Machine-learning estimates, not calculations

Fd-3m LaRh2(111) covered by Fm-3m HfN(100) by ML-r²SCAN+rVV10 -> work of interfacial separation 2.4 J m-2
Fm-3m TiC(100) covered by Cmc21 WP2(021) by ML-r²SCAN+rVV10 -> work of interfacial separation 1.6 J m-2